{"formula": "tetragonal BaRh2F8", "sg": "I422", "xc": "ML-r²SCAN", "hole mass (along c) [m_e]": 14.0}
{"formula": "orthorhombic CsAsO3", "sg": "Pmna", "xc": "ML-r2SCAN+rVV10", "hole mass (along c) [m_e]": 12.5}
{"formula": "Cs5Na3Li2Pb10Cl30", "sg": "R3", "xc": "ML-r2SCAN+rVV10", "hole mass (along c) [m_e]": 1.18}
{"formula": "orthorhombic Ba2Na4CdHgAs4", "sg": "Pmc21", "xc": "ML-r2SCAN+rVV10", "hole mass (along c) [m_e]": 0.74}
{"formula": "trigonal SrHfCl6", "sg": "P-31c", "xc": "ML-r2SCAN+rVV10", "hole mass (along c) [m_e]": 1.99}
{"formula": "NiMo2O6", "sg": "Pmn21", "xc": "ML-r2SCAN+U", "hole mass (along c) [m_e]": 3.5}
{"formula": "tetragonal DyCrO4", "sg": "I4122", "xc": "ML-r2SCAN+U", "hole mass (along c) [m_e]": 3.7}
{"formula": "AgAlGeS4", "sg": "I-4", "xc": "ML-r²SCAN", "hole mass (along c) [m_e]": 2.95}
{"formula": "MgCrMoO6", "sg": "P312", "xc": "ML-r2SCAN+U", "hole mass (along c) [m_e]": 3.8}
{"formula": "rhombohedral AgCN", "sg": "R3m", "xc": "ML-r2SCAN+rVV10", "hole mass (along c) [m_e]": 0.81}
{"formula": "Ba3MgGeN4", "sg": "Pnna", "xc": "ML-r²SCAN", "hole mass (along c) [m_e]": 2.66}
{"formula": "triclinic K6Rb4Mn5As10S30", "sg": "P-1", "xc": "ML-r2SCAN+rVV10", "hole mass (along c) [m_e]": 7.1}